Machine-learning estimates, not calculations

estimated DFT-HSE06 gives a Be-on-Mo substitution neighboring Cu at an interstitial site (Be(Mo)–Cuᵢ) in molybdenite (moly disulfide) in P6₃/mmc a binding energy (positive if they attract) (Be_Mo(-3) + Cu_i(+1) → Be_Mo–Cu_i(-2)) of 1.97 eV.
surrogate DFT-r2SCAN predicts that vanadium migration by the interstitial mechanism in BAs in F-43m (zinc-blende, charge 0) has a migration barrier of 2.54 eV.
surrogate DFT-HSE06 predicts that Hf on Si's site next to Se on N's site in β-Si3N4 in P63/m has a binding energy (positive if they attract) (between neutral defects) of 1.29 eV.
ML-estimated DFT-HSE06 gives C on O's site next to Se on O's site in ceria (CeO2) in Fm-3m a binding energy (positive if they attract) (C_O(-2) + Se_O(0) → C_O–Se_O(-2)) of 0.45 eV.
estimated DFT-HSE06 gives Re migration by the vacancy mechanism in BN in F-43m (zinc-blende, on B's site, paired with a vacancy of B, charge -4) a migration barrier of 3.62 eV.
estimated DFT-r2SCAN gives vacancy-assisted diffusion of substitutional Sr on C sites in carborundum (SiC) in F4̄3m (3C, doubly positive) a migration barrier of 5.28 eV.
ML-predicted DFT-HSE06 gives a lattice vacancy neighboring Li at an interstitial site (V(C)–Liᵢ) in cubic diamond (carbon) (remark: shallow levels aren't counted) a transition level above valence band (+1/0) of 0.79 eV.
estimated DFT-HSE06 predicts that a vacancy of O next to interstitial Fe in rhombohedral LaAlO3 in R-3c has a binding energy (positive if they attract) (between neutral defects) of 0.86 eV.